NiGa2SiO6 [R3] / ML-r2SCAN+U / estimated gap slope with log volume: -6.03 eV
CaLiScTe3 [P21/m] / ML-r2SCAN meta-GGA / estimated gap slope with log volume: 2.27 eV
Ba2CaSnS4 [P2/m] / ML-r2SCAN+rVV10 / estimated gap slope with log volume: 4.26 eV
Cs2WO4 [Pnma] / ML-r2SCAN meta-GGA / estimated gap slope with log volume: -3.61 eV
Sr2CaP2 [P-3m1] / ML-r2SCAN+rVV10 / estimated gap slope with log volume: 2.21 eV
Ba2SrSn3P6O24 [C2/m] / ML-r2SCAN meta-GGA / estimated gap slope with log volume: -6.38 eV
Cd2H2BrCl [Cmc21] / ML-r2SCAN meta-GGA / estimated gap slope with log volume: -0.36 eV
Ca2MnSi2O7 [P-42_1m] / ML-r2SCAN meta-GGA / estimated gap slope with log volume: 0.21 eV
C3H14FGe2InSb2O7 [P-1] / ML-r2SCAN+rVV10 / estimated gap slope with log volume: 1.29 eV
RuSi2O6 [P4_2/mnm] / ML-r2SCAN meta-GGA / estimated gap slope with log volume: -0.23 eV
LaMoCrO6 [P-31c] / ML-r2SCAN meta-GGA / estimated gap slope with log volume: 1.76 eV